Machine-learning estimates, not calculations

alpha-quartz SiO₂, C–Te defect pair (C_Si–Te_O) | ML-HSE06 (remark: shallow levels aren't counted) | ε(2+/+) − Ev: 1.48 eV
baddeleyite-type HfO₂, B–Ca defect pair (B_Hf–Ca_Hf) | ML-estimated HSE06 (remark: shallow levels aren't counted) | ε(0/-) − Ev: 0.93 eV